Output of a DFT surrogate for materials that may not exist.

With ML-r2SCAN, we obtain for Li7AlNb2O10 (space group P-1) a predicted bandgap of 4.1 eV.